Machine-learning estimates, not calculations

P212121 BaSiO3(001) on I-42d AgGaTe2(110) / ML-r2SCAN+rVV10 / work of separation: 0.42 J/m²
I-42d CuInSe2(110) on P4/nmm LaSF(001) / ML-r2SCAN+rVV10 / work of separation: 0.67 J/m²
cubic Ca(100) on top of anosovite-type Ta3N5(001) / ML-r2SCAN+rVV10 (remark: this method failed a lab check: work of separation) / work of separation: 2.35 J/m²
TaN(10-10) (P-6m2) on top of tetragonal BaHI(001) / ML-r2SCAN+rVV10 (remark: this method failed a lab check: work of separation) / work of separation: 0.25 J/m²
cubic TiC(100) on top of monoclinic TaSb2(001) / ML-r2SCAN+rVV10 / work of separation: 2.48 J/m²
I4/mmm In(101) on Cmcm CrB(021) / ML-r2SCAN+rVV10 / work of separation: 3.09 J/m²
Im-3m Li(110) on P41212 Ti5Si4(001) / ML-r2SCAN+rVV10 / work of separation: 2.03 J/m²
F-43m SiC(111)B on Pnma BaCO3(100) / ML-r2SCAN+rVV10 / work of separation: 0.95 J/m²
orthorhombic YF3(010) on top of orthorhombic CaBr2(010) / ML-r2SCAN+rVV10 / work of separation: 0.58 J/m²
cubic HfO2(111) on top of hexagonal InN(0001)A / ML-r2SCAN+rVV10 / work of separation: 1.7 J/m²
hexagonal AlB2(0001) on top of hexagonal ZrNi3(10-11) / ML-r2SCAN+rVV10 / work of separation: 5.1 J/m²
hexagonal Zr(0001) on top of cubic KHgF3(100) / ML-r2SCAN+rVV10 (remark: this method failed a lab check: work of separation) / work of separation: 5.5 J/m²
P42/nmc Nb4O5(100) on Pm-3m ZrRh3(110) / ML-r2SCAN+rVV10 / work of separation: 4.28 J/m²
hexagonal TaSi2(0001) on top of monoclinic Co2Al9(101) / ML-r2SCAN+rVV10 / work of separation: 3.6 J/m²
tetragonal Sn(100) on top of monoclinic CuAl(10-1) / ML-r2SCAN+rVV10 / work of separation: 1.57 J/m²
rhombohedral NiS(11-20) on top of rhombohedral perovskite LaCuO3(01-12) / ML-r2SCAN+rVV10 / work of separation: 1.54 J/m²
TaN(10-11) (P-6m2) on top of monoclinic Ga4GeO8(001) / ML-r2SCAN+rVV10 (remark: this method failed a lab check: work of separation) / work of separation: 3.42 J/m²
R-3m MoB2(10-11) on I41/amd Sn(100) / ML-r2SCAN+rVV10 / work of separation: 2.51 J/m²
cubic Si(111) on top of cubic MgSe(100) / ML-r2SCAN+rVV10 / work of separation: 1.11 J/m²
tetragonal NbTe4(100) on top of hexagonal CdSe(10-10) / ML-r2SCAN+rVV10 (remark: this method failed a lab check: work of separation) / work of separation: 0.35 J/m²
cubic MgAg(110) on top of tetragonal Ni3P(101) / ML-r2SCAN+rVV10 / work of separation: 2.44 J/m²
Fm-3m HoAs(100) on Fm-3m MgS(100) / ML-r2SCAN+rVV10 (remark: this method failed a lab check: work of separation) / work of separation: 0.55 J/m²
rhombohedral Bi(0001) on top of orthorhombic ScGe(010) / ML-r2SCAN+rVV10 / work of separation: 0.84 J/m²
Fm-3m HfC(100) on F-43m BP(110) / ML-r2SCAN+rVV10 (remark: this method failed a lab check: work of separation) / work of separation: 1.67 J/m²